Machine-learning estimates (not simulated directly)

[ML-r²SCAN] monoclinic CaCoF5(10-2) in P21/c: ionization potential = 7.78 eV
[ML-HSE06] monoclinic Cs2RbUPd2Se10 in C2/m: estimated band gap = 1.56 eV
[ML-r2SCAN+rVV10 with HSE06 band edges] orthorhombic lithium metathiogermanate in Imm2, S_{i} center, at the chemical potential limit most favorable to the defect (remark: further charges may be stable): formation energy with Fermi level in mid gap = 1.26 eV
[ML-r2SCAN+rVV10] sodium(110) on top of titanium carbide (110) (remark: this method failed a lab check): work of separation = 1.58 J/m²